None of the values below was calculated or measured; each is a machine-learned estimate of what the named method would yield. Some random noise has been added.

For the Ru(0001)/B-terminated HfB2(0001) (aluminium diboride type) boundary decorated with 5.0 atoms of chlorine per square nanometre (remark: this method has passed no lab check, and failed one on pairs that react), the relaxed separation work expected from ML-estimated r²SCAN+rVV10 is about 0.55 J m-2.
For the relaxed adhesion energy (work per area to split the interface, minimized over which surface keeps the impurity) of the Pt(111)/TiSi-terminated Ti5Si3(0001) (Mn5Si3 type) boundary decorated with an amount of nitrogen equivalent to 1/4 ML (remark: this method has passed no lab check, and failed one on pairs that react), ML-estimated r²SCAN+rVV10 yields about 4.4 J m-2.
The ML-estimated DFT (r2SCAN) number for the relaxed separation energy per unit area of the interface between Al(111) and SrF2(110) (fluorite type) containing 2/3 ML of boron (remark: not checked against measurements) is about 0.36 J m-2.
This section concerns the Co_i defect at the interface between CoSi and Si(111) (remark: an idealized interface), whose bulk-to-interface transfer energy (dopant energy at the best interface site minus that in the semiconductor) in ML-estimated DFT (r2SCAN) is -2.3 eV.
What does ML-estimated r²SCAN+rVV10 give for the relaxed separation energy per unit area of a film of Ag(111) on HfO2(111) (baddeleyite structure) with sulfur at a dose of 8.2e14 cm^-2 at the interface (remark: this method failed a lab check: a work of adhesion's change between two substrates)? 0.6 J m-2.
ML-estimated DFT (r2SCAN) work of separation (relaxed, with the impurity staying on whichever surface gives the lower energy) for Ta(110) on HfO2(101) (tetragonal zirconia structure) with 13.4 hydrogen atoms per square nanometre where the two meet (remark: not checked against measurements): 0.5 J m-2.
The attachment energy (one extra neutral interstitial joining a neutral cluster, positive if bound) obtained with ML-estimated hybrid DFT (HSE06) for diamond-cubic Ge (Fd-3m) containing the S_i defect attached to a vacancy whose nearest neighbours include one Sb is 3.3 eV.
